compound	functional	n-type Schottky barrier [eV]
Zn(0001) on an ilmenite-structured MgTiO3(10−14) substrate	ML-r2SCAN+rVV10 with HSE06 band edges	0.9
Os(0001) on a thortveitite-structured Y2Si2O7(110) substrate	ML-r2SCAN+rVV10 with HSE06 band edges	2.6
Sc(0001) on MgO(110) (rock salt structure)	ML-r2SCAN+rVV10 with HSE06 band edges	2.0
Cu(001) on BaO(110) (rock salt structure)	ML-r2SCAN+rVV10 with HSE06 band edges	0.8